Estimates, from a fitted model

compound | ML-estimated thermal conductivity [W/(m K)]
RbAuP4O12, 2.4
CdGe2O5, 5.4
Na2CuAlF7, 2.2
Tm1.7Dy0.3O3, 5.5
tetragonal NaTlI2 (No. 140), 0.36
DyPIr, 7.5
Al0.83AsIn0.17, 13
RbAg5Te3, 0.19
NiHg2Se2S, 0.53
Ba0.9595Ca0.0505AgSb, 1.8
NaHoAs2O7, 2.6
SiSeO3, 4.3
TeO4, 11
V2S4B, 4.2
Ge2.25Si0.75S3.71O0.22, 1.4
Cs2BeI4, 0.49